These calculated values have been blurred a little, so none is exact.

Based on approximate r2SCAN, the free energy of segregation to grain boundaries for Br in the Pt matrix (T = 500 K) is estimated at -1.05 eV.
For the free energy of segregation to grain boundaries of Sn in the Ti matrix (T = 600 K), approximate r2SCAN yields -0.41 eV.
In approximate r2SCAN, the free energy of segregation to grain boundaries associated with Re in the Mo matrix (T = 600 K) is about -0.22 eV.
We consider Pd in hcp Co at 800 K, for which the approximate r2SCAN free energy of segregation to grain boundaries is -0.2 eV.
Approximate r2SCAN puts the free energy of segregation to grain boundaries for Sb in the Ni matrix (T = 600 K) at -0.66 eV.
What does approximate r2SCAN give for the free energy of segregation to grain boundaries of Te in Ir at 450 K? -1.65 eV.
In the case of Au in the W matrix (T = 450 K), the free energy of segregation to grain boundaries from approximate r2SCAN is about -1.8 eV.
For the free energy of segregation to grain boundaries of Re in the Al matrix (T = 550 K), approximate r2SCAN yields -0.27 eV.
We consider Se in the Rh matrix (T = 900 K), for which the approximate r2SCAN free energy of segregation to grain boundaries is about -1.12 eV.
Here the free energy of segregation to grain boundaries for As in the Ag matrix (T = 400 K) is given by approximate r2SCAN as -0.4 eV.
Next is B in Ag at 900 K, where approximate r2SCAN puts the free energy of segregation to grain boundaries at about -0.27 eV.
In the case of Cd in the Ir matrix (T = 550 K), the free energy of segregation to grain boundaries from approximate r2SCAN is -0.69 eV.
With exchange and correlation described by approximate r2SCAN, the free energy of segregation to grain boundaries for F in the Au matrix (T = 600 K) is about -0.43 eV.
